Surrogate-model predictions

| Crystal | Theory | Remark | Work of separation [J/m²] |
|---|---|---|---|
| Fm-3m NbN(100) on Fm-3m SrTe(100) | ML-r²SCAN+rVV10 | this method failed a lab check: work of separation | 0.67 |
| P3121 Te(10-10) on Imma MgB7(011) | ML-r²SCAN+rVV10 | - | 1.33 |
| ScNbO4(010) with an Ag(110) overlayer | ML-r²SCAN+rVV10 | this method failed a lab check: work of separation | 0.69 |
| Hf2S(0001) with a Be(0001) overlayer | ML-r²SCAN+rVV10 | - | 3.75 |
| PdSi(111) with a ScNi2(100) overlayer | ML-r²SCAN+rVV10 | - | 3.78 |
| RuGa2(001) with a MnTe(10-12) overlayer | ML-r²SCAN+rVV10 | - | 1.4 |
| CuInSe2(110) with a ZrRu(100) overlayer | ML-r²SCAN+rVV10 | this method failed a lab check: work of separation | 2.56 |
| c-BN(100) with a ZrNi3(10-10) overlayer | ML-r²SCAN+rVV10 | this method failed a lab check: work of separation | 3.25 |
| cubic C(111) with a Na3P(10-10) overlayer | ML-r²SCAN+rVV10 | - | 1.07 |
| YScO3(110) with a triclinic HfZrO4(001) [baddeleyite (001)] overlayer | ML-r²SCAN+rVV10 | - | 2.53 |
| cubic GaN(110) with a SmRh(110) overlayer | ML-r²SCAN+rVV10 | this method failed a lab check: work of separation | 2.5 |
| Co2MnAl(110) with a SrPd2(100) overlayer | ML-r²SCAN+rVV10 | - | 2.77 |